A fitted model's guesses for materials that may not exist (not calculations).

* Cs2GeSi in P-42c, No. 112, temperature: 300: ML-r²SCAN average lattice thermal conductivity κ_L at 300 K without isotope scattering (Boltzmann transport equation, r2SCAN) 0.272 W m-1 K-1
* single-layer MoSSe (S side down)/Sb(01-12): ML-r²SCAN+rVV10 with HSE06 band edges (remark: this method failed a lab check) barrier height Φ_Bn 0.24 eV
* Os(0001) [P63/mmc]/BiAlO3(010) [Pna21], lattice match 2: ML-r²SCAN+rVV10 with HSE06 band edges (remark: this method failed a lab check) barrier height Φ_Bn 1.48 eV
* AlSb/InP heterojunction, strained to InP (001): ML-HSE06 with spin–orbit coupling (remark: this method failed a lab check) barrier height for electrons going from the first layer to the second layer -0.57 eV
* Sr6Te3O2S in C2/m, No. 12: ML-r²SCAN+rVV10 bulk modulus B 45.7 GPa
* HfSn8Si3Se24 in P1, No. 1: ML-G0W0 with spin-orbit coupling predicted band-gap energy 1.96 eV
* amorphous Hf53Al19La17Sr11 oxynitride with 20% N: ML-r²SCAN with HSE06's shift (remark: a learned potential made the glass; this method failed a lab check) predicted optical gap E_opt from Tauc extrapolation 4.02 eV
* BaMgBiF in P4/nmm, No. 129, substitutional O on the F site, in the growth environment that most promotes this defect: ML-r²SCAN+rVV10 with HSE06 band edges (remark: further charges may be stable) defect formation energy with E_F halfway between the VBM and CBM 1.62 eV
* BaTiTeO6 in R-3m, interstitial Te, in the growth that favours it most: ML-r²SCAN with HSE06 band edges (remark: further charges may be stable) defect formation energy with E_F halfway between the VBM and CBM 2.07 eV
* (111) HgZn16Be15Te32 surface in I-4m2, No. 119: ML-r²SCAN surface energy per unit area 0.42 J/m²
* SmSbO4 in I41/a: ML-HSE (remark: 4f levels left out) predicted band-gap energy 4.46 eV
* (221) CaPd surface in Pm-3m, No. 221: ML-r²SCAN+rVV10 surface energy per unit area 1.03 J/m²